Neural-network predictions for possibly hypothetical materials (not calculations)

We ran ML-r²SCAN, quasi-harmonic to first order on MgPd2 (Pnma) and found that its r2SCAN-calculated average linear thermal expansivity at T = 300 K is 13.8 ×10⁻⁶ K⁻¹. When Pd(001) on YTaO4(−111) (M′-fergusonite structure) is calculated with ML-r²SCAN+rVV10 with HSE06 band edges, the electron injection barrier is 2.40 eV. When La4RhTe3 (I4132) is calculated with ML-r²SCAN+rVV10, the formation enthalpy is -1.54 eV/atom. We ran ML-r2SCAN on a (101)-oriented triclinic CsC₂N₇O₆ surface (No. 2) (from the bulk band edges) and found that its ionisation energy is 7.44 eV.